Cu₂ZrSeS₂ (space group C2/m) by ML-r2SCAN meta-GGA -> electronic part of the relative permittivity at the r²SCAN level 9.4
Bi₂P₄O₁₃ (space group C2/c), temp. 300 K by ML-r2SCAN meta-GGA -> lattice thermal conductivity without isotope scattering 1.45 W m-1 K-1
6H-SiC(000-1) contacted by PtCoO₂ by ML-r2SCAN with HSE06 band edges (remark: this method failed a lab check) -> Schottky barrier to the conduction band 1.54 eV
VZrMoAu (space group P4mm) by ML-r2SCAN meta-GGA -> plasma frequency ωp 3.78 eV
Ca₄Mg₆Zn₅Hg₅Te₂₀ (space group I-42m) by ML-r2SCAN+rVV10 (remark: without LO-TO splitting) -> maximum zone-center phonon frequency (no LO-TO splitting) 297 cm⁻¹
CdSe0.3125Te0.6875/CdTe on CdSe0.6875Te0.3125(110) by ML-HSE06+SOC (remark: this method failed a lab check) -> VBO (CdSe₀.₃₁₂₅Te₀.₆₈₇₅ relative to CdTe) -0.23 eV
Ra₃SrMg₆O₁₀ (space group Pnnm) by ML-r2SCAN meta-GGA -> me* 0.41 m_0
Ni₂IrPd (space group Pmmm) by ML-r2SCAN meta-GGA -> B0 232 GPa
film of hcp Er(10-11) on zinc-blende BN(110) by ML-r2SCAN+rVV10 (remark: this method failed a lab check) -> work of separation W_sep 2.48 J m⁻²
Sn (space group I41/amd), dilute Y solute by ML-r2SCAN meta-GGA -> solution energy relative to the elemental solute -1.18 eV
amorphous Al₂Zn₂O₅ on top of 4H-SiC by ML-r2SCAN with hybrid band edges (remark: a learned potential made the glass; this method failed a lab check) -> conduction-edge offset (Al₂Zn₂O₅ minus 4H-SiC) -0.48 eV
Rh₃S₈ (01-12) surface (space group R-3) by ML-RPBE -> ΔE_O (RPBE) 1.38 eV